Estimated by a model fitted to DFT

Q: What does surrogate r2SCAN+rVV10 give for Fm-3m LiF(100) on Pca21 PtGeSe(010)?
A: The work of interfacial separation is 0.29 J/m².